Source of all values: a machine-learned model estimating the named method's output, not calculations or measurements. Some random noise has been added.

Turning to ZnGa2O4(001) (spinel structure) coated with Rh(001), with Cl impurities at 8.7e14 cm⁻² at the boundary (remark: not checked against measurements), the estimated r2SCAN relaxed separation work (lower of the values for leaving the impurity on the film or on the substrate) amounts to 0.3 J/m2.
The estimated r2SCAN+rVV10 functional places the relaxed work of adhesion for Co(0001) on fluorite-type CaF2(111) with Mn at a dose of 3.9e14 cm^-2 trapped beneath the film (remark: this method failed a lab check: a work of adhesion's change between two substrates) at about 0.87 J/m².
The predicted interfacial work of separation (both surfaces relaxed, impurity retained by the one that binds it more strongly) for an interface holding 1/3 ML of C between Ru(0001) and ε-TaN-type TaN(11-20) (remark: this method has passed no lab check, and failed one on pairs that react), using estimated r2SCAN+rVV10, is about 2.17 J/m².
This section concerns W(110) on SiO2(111) (α-cristobalite structure) with 1.1e15 F atoms per square centimetre where the two meet (remark: this method failed a lab check: a work of adhesion's change between two substrates), whose separation energy per unit area (after relaxation, impurity kept on the side that minimizes the energy) in estimated r2SCAN+rVV10 is about 0.7 J/m².
We consider Ir(111) on KCl(001) (rock salt structure) with a sheet density of 4.1e14 C atoms per cm² where the two meet (remark: this method failed a lab check: a work of adhesion's change between two substrates), for which the estimated r2SCAN+rVV10 separation energy per unit area (after relaxation, impurity kept on the side that minimizes the energy) is about 0.4 J/m².
For reference, the estimated r2SCAN relaxed film-substrate work of separation for Sn(100)/NbO(110) (niobium monoxide structure) with Cr at 6.0 atoms per nm² between film and substrate (remark: not checked against measurements) is 2.17 J/m2.
For reference, the estimated r2SCAN+rVV10 relaxed work of separation (impurity left on the energetically preferred surface) for an interface holding 5.9 atoms/nm² of Mg between Zn(0001) and W2C(101) (ζ-Fe2N structure) (remark: this method has passed no lab check, and failed one on pairs that react) is 2.1 J/m2.
What does estimated r2SCAN give for the work of separation (relaxed, with the impurity staying on whichever surface gives the lower energy) of a film of Co(0001) on Al-ended 211 MAX-type Ti2AlC(0001) with Al at an areal density of 12.4 nm^-2 at the interface (remark: not checked against measurements)? 2.4 J/m2.
Estimated r2SCAN | spinel-type MgAl2O4(001) coated with V(110), with 10.0 atoms/nm² of B at the boundary (remark: not checked against measurements) | separation energy per unit area (after relaxation, impurity kept on the side that minimizes the energy) | 0.30 J/m2
The estimated r2SCAN+rVV10 result for the work of adhesion (energy per area to part the interface into relaxed surfaces, leaving the impurity where the energy is lower) of the Sb(0001)/MnP-type NiSi(111) boundary decorated with 5.3e14 Mg atoms per square centimetre (remark: this method has passed no lab check, and failed one on pairs that react) is 1.2 J/m2.
Estimated r2SCAN puts the relaxed separation work (lower of the values for leaving the impurity on the film or on the substrate) for a layer of Pt3Sn(111) on a substrate of V-ended VB2(0001) (aluminium diboride structure) with 7.0 Cl atoms per square nanometre sandwiched between them (remark: not checked against measurements) at about 0.3 J/m².
The estimated r2SCAN result for the work of separation (relaxed separated slabs minus the joined interface, per unit area, with the impurity on its preferred side) of the interface between Ni(111) and ZrO2(001) (baddeleyite structure) containing an amount of F equivalent to 0.27 ML (remark: not checked against measurements) is 1.66 J/m2.
The work of separation (relaxed separated slabs minus the joined interface, per unit area, with the impurity on its preferred side) obtained with estimated r2SCAN+rVV10 for Tl(0001) on PtCoO2(11-20) (delafossite structure) with S at 12.7 atoms per nm² trapped beneath the film (remark: this method has passed no lab check, and failed one on pairs that react) is 0.97 J/m2.
